These calculated values have been blurred a little, so none is exact

bixbyite Sc2O3, Ru on interstitial sites, q = +1, unpaired electrons: 1
functional: approximate r2SCAN
kinetic barrier to long-range diffusion (in all three dimensions): 1.64 eV

wurtzite BeO, H atom at an interstitial site in charge state +1
functional: approximate HSE06
activation energy for migration (within the (0 0 1) plane): 0.81 eV

CuAu-I ordered InGaAs2 in P-4m2, nearest-neighbor pair of the Ga vacancy and Zn in place of one Ga atom, an ordered alloy
functional: approximate HSE06
remark: Zn_Ga–v_Ga(-1) can rearrange into a lower defect; Zn_Ga–v_Ga can rearrange into a lower defect; v_Ga can rearrange into a lower defect
binding energy of the neutral pair: 0.44 eV

cubic BAs, Be on B's site next to C on As's site
functional: approximate HSE06
(-1/-2) level measured from the valence band maximum: 0.75 eV

4H-SiC, As_Si-N_C pair
functional: approximate HSE06
binding energy for E_F pinned at mid-gap: -1.43 eV

Hf0.5Zr0.5O2 in hafnia's polar orthorhombic form, with Hf and Zr in alternate (001) planes, substitutional N on the O sublattice next to Ta on the Hf site
functional: approximate HSE06
remark: the host may rearrange around N_O–Ta_Hf(+6); N_O–Ta_Hf(+6) may not be converged
location of ε(+6/+4) above the valence band edge: 0.79 eV

cubic diamond (C), substitutional Ge on the C site and substitutional Al on the C site on neighbouring sites
functional: approximate HSE06
neutral complex dissociation energy: -0.23 eV

wurtzite AlN, single Zn atom replacing Al immediately neighbouring the Al monovacancy
functional: approximate HSE06
remark: Zn_Al–v_Al(+1) can rearrange into a lower defect; Zn_Al–v_Al can rearrange into a lower defect
E(+1/0) − E_VBM: 0.76 eV

A-La2O3, Hf substituting for La next to a vacancy on the La site
functional: approximate HSE06
remark: a level of Hf_La(0) may be missing; the host may rearrange around v_La(0)
binding energy in the neutral charge state: 4.84 eV

α-Al2O3, nearest-neighbour pair of a single C atom replacing O and the C-on-Al substitution
functional: approximate HSE06
remark: a level of C_Al–C_O may be missing
transition level above valence band (0/-1): 2.97 eV

CdTe in F-43m, -1 state of vacancy-mediated Sc_Cd (V_Cd partner), zinc-blende
functional: approximate r2SCAN
kinetic barrier to long-range diffusion (in all three dimensions): 0.9 eV

baddeleyite (ZrO2), Cl substituting for O in the first coordination shell of the Sc_Zr substitutional defect
functional: approximate HSE06
remark: the host may rearrange around Cl_O(+3)
binding energy (positive if they attract) (Cl_O(+3) + Sc_Zr(-1) → Cl_O–Sc_Zr(+2)): 1.69 eV

wurtzite GaN, V_Ga-V_N complex
functional: approximate HSE06
energy released by the reaction v_Ga(+1) + v_N(+2) → v_Ga–v_N(+3): 2 eV

SnO2, Fe_i in the +2 charge state, rutile, unpaired electrons: 4
functional: approximate HSE06
remark: In r2SCAN, at the highest saddle, a mostly filled level lies 0.29 eV above the host's conduction edge, so with that method's gap the defect may not hold this charge there
hopping barrier for long-range diffusion (along [0 0 1]): 0.12 eV

antiferrodistortive SrTiO3, Mg-on-Ti substitution and Sc substituting for Ti side by side
functional: approximate HSE06
remark: sensitive to the host's soft mode; the perfect host can distort, which the reference lacks
binding energy with the Fermi level at mid-gap: 0.16 eV

beta-Si3N4, nearest-neighbor pair of an oxygen interstitial and hafnium on the silicon site
functional: approximate HSE06
ε(0/-2) above the valence band maximum: 2.33 eV

bcc Mo, substitutional In on the Mo sublattice diffusing with a Mo vacancy
functional: approximate r2SCAN
migration barrier (in all three dimensions): 2.33 eV

c-silicon, interstitial vanadium complexed with a substitutional gold impurity
functional: approximate HSE06
pair binding energy (positive = bound) for Au_{Si}^{0} + vanadium_{i}^{2+} ⇌ (Au_{Si}-vanadium_{i})^{2+}: 1.03 eV

SiGe, ordered as zinc blende (the real alloy is random), B in interstitial configuration with charge +1
functional: approximate r2SCAN
migration barrier (in all three dimensions): 1.07 eV

hafnon, HfSiO4, Ti in place of one Hf atom next to the Si vacancy
functional: approximate HSE06
remark: Ti_Hf–v_Si(-4) may not be converged; the host may rearrange around Ti_Hf–v_Si(-5); Ti_Hf–v_Si(-5) may not be converged; Ti_Hf–v_Si can rearrange into a lower defect
-4/-5 charge-state transition energy above the VBM: 6.29 eV

wurtzite ZnO, nearest-neighbour pair of a single Na atom replacing Zn and N at a site normally held by O
functional: approximate HSE06
remark: at or just beyond a band edge in HSE06
position of the -1/-2 level above the VBM: 3.3 eV

BN in F-43m, As interstitial in charge state +5, zinc-blende
functional: approximate r2SCAN
remark: In r2SCAN a form with the displaced host atom further from the guest, or the host further rearranged, lies up to 1.0 eV below the lowest compact form
long-range migration barrier (in all three dimensions): 6.69 eV

monoclinic HfO2, nearest-neighbor pair of Zr at a Hf site and In replacing a Hf atom
functional: approximate HSE06
neutral binding energy: 0.53 eV

β-Ga2O3 in C2/m, nearest-neighbour pair of interstitial O and the Zr_Ga substitutional defect
functional: approximate HSE06
defect-pair binding energy for Zr_Ga(+1) + O_i(+1) → Zr_Ga–O_i(+2): 0.21 eV

C-type Y2O3, Ca at a site normally held by Y in the first coordination shell of Al occupying one Y site
functional: approximate HSE06
remark: the host may rearrange around Al_Y–Ca_Y(+1)
+1/0 level relative to the VBM: 1.23 eV

2H-MoS2 in P63/mmc, C on the S site paired with a V_S vacancy
functional: approximate HSE06
fixed-charge binding energy for C_S(0) + v_S(0) → C_S–v_S(0): 1.58 eV

germanium, Si on Ge's site next to Si on Ge's site
functional: approximate HSE06
binding energy with pair and constituents neutral: 0.04 eV

bixbyite In2O3, N on O's site next to a vacancy of O
functional: approximate HSE06
binding energy for N_O(-1) + v_O(+2) → N_O–v_O(+1): 1.65 eV

ZrSiO4 in I41/amd, nearest-neighbor pair of substitutional phosphorus on the silicon sublattice and fluorine in place of one oxygen atom
functional: approximate HSE06
binding energy (positive if they attract) (F_O(+1) + P_Si(+1) → F_O–P_Si(+2)): -1.37 eV

low quartz (SiO2), single S atom replacing O directly beside As substituting for Si
functional: approximate HSE06
0/-1 transition level relative to the CBM (downward): 3.42 eV

rhombohedral YOF, La on Y moving with a neighbouring V_Y in the -3 charge state
functional: approximate r2SCAN
energy barrier for diffusion (excluding formation) (within the (0 0 1) plane): 3.41 eV

Rh in Fm-3m, Ti_Rh with a neighbouring V_Rh, fcc
functional: approximate r2SCAN
migration energy (in all three dimensions): 2.28 eV